Machine-learning estimates, not calculations

[ML-r2SCAN+rVV10] cubic LaMg₂(100) deposited on hexagonal Zr(0001): work of separation = 2.25 J/m²